## LaAl2Si2B3Mo9 (space group I4/mmm, no. 139)
ML-DFT-r2SCAN results
plasma frequency: 3.19 eV

## Li2LaSmTe4 (space group R-3m, no. 166)
ML-DFT-HSE06 results
remark: 4f levels left out
predicted band gap: 1.64 eV